Rough figures, taken from calculations and perturbed at random

approximate HSE06 gives Zr interstitial migration in zinc-blende ZnS in F-43m, no. 216 (q = +2) a migration barrier (in all three dimensions) of 0.53 eV.
approximate HSE06 predicts that Ni migration by the interstitial mechanism in MgO in Fm-3m (rock-salt, charge +2, unpaired electrons: 2) has a migration barrier (in all three dimensions) of 0.49 eV.
approximate r2SCAN gives diffusion of Ga-site Be via Ga vacancies in β-gallium sesquioxide in C2/m, no. 12 (q = -4) (remark: The guest and the vacancy have formal charges of one sign, so they may repel, and be kept together only by the definition) a migration barrier (along [0 0 1]) of 1.62 eV.
approximate HSE06 predicts that C interstitial migration in α-quartz germanium(IV) oxide in P3_121, no. 152 (q = +4) (remark: r2SCAN's barrier changed by +0.40 eV from the smaller supercell to the larger, so it may not be converged in the cell's size; In r2SCAN a form with the displaced host atom further from the guest, or the host further rearranged, lies up to 0.3 eV below the lowest compact form) has a migration barrier (in all three dimensions) of 1.38 eV.